Surrogate-model predictions

We ran ML-predicted r²SCAN+rVV10 on the hexagonal Hf(0001)/cubic Ge(111) interface (remark: this method failed a lab check: work of separation) and found that its work of separation (WoS) is 3.1 J m-2. When the cubic K3OI(110)/hexagonal MgTe(11-20) interface is calculated with ML-predicted r²SCAN+rVV10, the work of separation (WoS) is 0.2 J m-2. We ran ML-predicted r²SCAN+rVV10 on In(101) on a B-terminated HfB2(0001) substrate (remark: this method has passed no lab check, and failed one on pairs that react) and found that its interfacial cleavage energy is 2.3 J m-2. We ran ML-predicted r²SCAN+rVV10 on the hexagonal Ti3Al(10-10)/tetragonal Ta2Ni(110) interface and found that its work of separation (WoS) is 4.9 J m-2.